## Ga13 Ir1 Pt15 U1 Y6 [P-62m]
ML-r2SCAN results
elastic stiffness constant C44: 53.9 GPa

## MgHPO4 [P1]
ML-r2SCAN results
elastic stiffness constant C44: 45.9 GPa

## ordered Mg0.6Zn0.4Sc2O4 [P63/mmc]
ML-r2SCAN results
elastic stiffness constant C44: 60.3 GPa

## C1 Ge2 Y3 Zr1 [Immm]
ML-r2SCAN results
elastic stiffness constant C44: 41.6 GPa

## W2 Y1 [Imma]
ML-r2SCAN results
elastic stiffness constant C44: 56.4 GPa

## FeCo4Ni8Ru3 [Pnnm]
ML-r2SCAN results
elastic stiffness constant C44: 130.3 GPa

## Ba9 Ca1 Ir3 Sn2 [Cc]
ML-r²SCAN+rVV10 results
elastic stiffness constant C44: 11.1 GPa

## ordered Na0.875Li0.125Si1.75Ge0.25Ir2 [I41/a]
ML-r2SCAN results
elastic stiffness constant C44: 47.1 GPa